Output of a DFT surrogate for known or invented materials.

K2LuWO4(AsO4) (Ibca); ML-r2SCAN + spin-orbit coupling; coefficient α of the linear-in-k spin splitting in the conduction band 0.0000 eV Å
SbS2 (Cm); ML-r2SCAN + spin-orbit coupling; coefficient α of the linear-in-k spin splitting in the conduction band 0.4653 eV Å
Tl3Co(BrO2)6 (Fm-3); ML-r2SCAN + spin-orbit coupling; coefficient α of the linear-in-k spin splitting in the conduction band 0.0000 eV Å
Na3In(PO4)2 (C2/m); ML-r2SCAN + spin-orbit coupling; coefficient α of the linear-in-k spin splitting in the conduction band 0.0000 eV Å
C12H23GeSe (P-1); ML-r2SCAN + spin-orbit coupling; coefficient α of the linear-in-k spin splitting in the conduction band 0.0000 eV Å
NaSr2Lu2F11 (R-3m); ML-r2SCAN + spin-orbit coupling; coefficient α of the linear-in-k spin splitting in the conduction band 0.0000 eV Å
Rb3KF4 (C2/m); ML-r2SCAN + spin-orbit coupling; coefficient α of the linear-in-k spin splitting in the conduction band 0.0000 eV Å
Sr2Ca2Sb2S (I4/mmm); ML-r2SCAN + spin-orbit coupling; coefficient α of the linear-in-k spin splitting in the conduction band 0.0000 eV Å
Li4H2O (Pbam); ML-r2SCAN + spin-orbit coupling; coefficient α of the linear-in-k spin splitting in the conduction band 0.0000 eV Å
HgBiMo2O8 (P-1); ML-r2SCAN + spin-orbit coupling; coefficient α of the linear-in-k spin splitting in the conduction band 0.0000 eV Å
MgNi3S4 (R-3m); ML-r2SCAN + spin-orbit coupling; coefficient α of the linear-in-k spin splitting in the conduction band 0.0000 eV Å
GaPNF5 (P-1); ML-r2SCAN + spin-orbit coupling; coefficient α of the linear-in-k spin splitting in the conduction band 0.0000 eV Å